Machine-learning estimates, not calculations

Task: estimate the ML-HSE06 result for a single Cu interstitial and the N interstitial on neighbouring sites in polar orthorhombic HfO2.
Answer: binding energy (positive if they attract) (Cu_i(+2) + N_i(+2) → Cu_i–N_i(+4)) -0.38 eV